Machine-learning estimates for real and hypothetical materials (not simulated directly)

Crystal, Space group, System, Functional, Remark, Result
TlGeO3, #185, -, ML-r²SCAN+rVV10, -, bulk modulus K 121 GPa
BaAl2O4(0001) [P6_322] contacted by Pb(110) [Fm-3m], -, -, ML-r²SCAN+rVV10 with HSE06 band edges, this method failed a lab check, electron Schottky barrier 1.70 eV
PdCu5Zn6, #65, -, ML-r2SCAN meta-GGA, -, Drude plasma energy ħΩ_p 8.34 eV
Fr4Sr3CaBi4, #6, -, ML-r²SCAN+rVV10, without LO-TO splitting, highest phonon wavenumber at q = 0 (without LO–TO splitting) 161 cm^-1
amorphous Ta66Zr34 oxide, -, -, ML-r²SCAN+rVV10, a learned potential made the glass, elastic modulus (E) 104 GPa
CaGa8Cu2Ru4, #11, -, ML-r2SCAN meta-GGA, -, shear elastic modulus 66 GPa
Rh(111)/V2C(111) (ζ-Fe2N structure) stack, -, -, ML-r²SCAN+rVV10, this method failed a lab check, work of separation (WoS) 4.56 J/m2
LaSc27Sn3Bi18, #139, -, ML-HSE06 hybrid DFT, -, estimated energy band gap 0.00 eV
CrSi2O5, C2/m, "O migration by the interstitial mechanism, charge: -2, path: the easiest", ML-r²SCAN+U on a learned potential's paths, -, migration energy 0.93 eV
melt-quenched amorphous Si0.46Na0.36Nb0.11La0.07O1.48, -, -, ML-r²SCAN+rVV10, a learned potential made the glass, elastic modulus (E) 54 GPa
amorphous Zr49Lu41Al10 oxide, -, -, ML-r²SCAN with HSE06's shift, a learned potential made the glass; this method failed a lab check, estimated E_g (Tauc) 5.27 eV
MgCo2Sn3, #51, -, "ML-r²SCAN, quasi-harmonic to first order", -, direction-averaged linear expansion coefficient α_L(300 K) computed with the r2SCAN functional 14.9 ppm/°C
FrOH·H2O, #38, "francium vacancy (V_Fr), in the growth that favours it most", ML-r²SCAN with HSE06 band edges, further charges may be stable, energy of defect formation with the Fermi level at the gap centre 0.88 eV
Ti4NiBi2, I4/mcm, -, ML-r2SCAN meta-GGA, -, Drude plasma energy ħΩ_p 1.65 eV
Ca2Cu2S3, #194, -, ML-r2SCAN meta-GGA, -, static dielectric constant ε_0 12.4
YScGeSe, P-3, (0001) surface, ML-r2SCAN meta-GGA, -, E_surf 1.06 J/m2